Surrogate-model predictions

| Formula | Theory | Remark | Work of separation [J/m²] |
|---|---|---|---|
| interface between Hf(0001) and N-terminated Ti$_3$AlN(001) | ML-estimated r²SCAN+rVV10 | this method has passed no lab check, and failed one on pairs that react | 3.71 |
| I4/m Nb4N5(100) on Im-3m W(110) | ML-estimated r²SCAN+rVV10 | - | 3.53 |
| Fm-3m ScSb(100) on I4/mmm TiAl3(112) | ML-estimated r²SCAN+rVV10 | - | 1.6 |
| body-centered tetragonal In(110) on top of bcc V(100) | ML-estimated r²SCAN+rVV10 | - | 2.98 |
| Im-3m Cs(110) on Fm-3m BaO(100) | ML-estimated r²SCAN+rVV10 | this method failed a lab check: work of separation | 0.17 |
| rutile IrO$_2$(101) on top of hexagonal Be(10$\bar{1}$0) | ML-estimated r²SCAN+rVV10 | - | 4.17 |
| cubic PdCu$_3$(110) on top of fcc Ni(111) | ML-estimated r²SCAN+rVV10 | - | 3.29 |
| interface between Au(001) and zinc blende-type SiC(110) | ML-estimated r²SCAN+rVV10 | this method failed its lab check | 2.39 |
| fcc Pb(110) on top of monoclinic As$_2$Se$_3$(010) | ML-estimated r²SCAN+rVV10 | this method failed a lab check: work of separation | 0.41 |
| tetragonal HfH$_2$(101) on top of cubic YB$_6$(111) | ML-estimated r²SCAN+rVV10 | - | 2.35 |
| tetragonal Ba$_2$OTe(001) on top of ε-ZnO$_2$H$_2$(101) | ML-estimated r²SCAN+rVV10 | - | 0.48 |
| cubic V$_3$Ge(110) on top of cubic HoTl(111) | ML-estimated r²SCAN+rVV10 | - | 3.24 |
| cubic PbS(111) on top of trigonal Ge$_2$Sb$_2$Te$_5$(0001) | ML-estimated r²SCAN+rVV10 | - | 0.3 |
| I4/mcm Cr5B3(001) on Fm-3m ScSe(100) | ML-estimated r²SCAN+rVV10 | - | 2.9 |
| Ce(111) on Sc-ended ScB2(11−21) (aluminium diboride structure) | ML-estimated r²SCAN+rVV10 | this method has passed no lab check, and failed one on pairs that react | 2.12 |
| D03 LaMg$_3$(111) on top of orthorhombic SrSn(010) | ML-estimated r²SCAN+rVV10 | - | 1.02 |
| Cmcm YGe3(010) on P63/mcm Ti5Si3(10-10) | ML-estimated r²SCAN+rVV10 | - | 3.32 |
| hexagonal ZrB$_2$(11$\bar{2}$0) on top of fcc Pt(111) | ML-estimated r²SCAN+rVV10 | - | 5.25 |
| hexagonal V$_2$AlC(0001) on top of orthorhombic ZrPtGe(100) | ML-estimated r²SCAN+rVV10 | - | 4.04 |
| Pm-3m TbHg(100) on I41/a CaWO4(001) | ML-estimated r²SCAN+rVV10 | this method failed a lab check: work of separation | 2.21 |
| tetragonal W$_5$Si$_3$(110) on top of fcc Pd(110) | ML-estimated r²SCAN+rVV10 | - | 4.39 |
| Cmcm CaTi2O4(021) on Fm-3m Cu(100) | ML-estimated r²SCAN+rVV10 | - | 2.57 |
| I4/mmm HfH2(101) on Cmcm InVO4(010) | ML-estimated r²SCAN+rVV10 | this method failed a lab check: work of separation | 1.97 |
| α-V$_3$S(110) on top of orthorhombic Ba$_2$ZnAs$_2$(010) | ML-estimated r²SCAN+rVV10 | this method failed a lab check: work of separation | 1 |